Estimated by a model fitted to DFT

1. monoclinic HfO2, complex of S replacing an O atom and a C interstitial: ML-estimated HSE06 pair binding energy (S_O(0) + C_i(+4) → S_O–C_i(+4)) 0.97 eV
2. diamond cubic Si (Fd-3m), first-neighbour pair formed by an extra Li atom between lattice sites and a single Li interstitial: ML-predicted HSE06 binding energy (positive if they attract) (Li_i(+1) + Li_i(+1) → Li_i–Li_i(+2)) -0.39 eV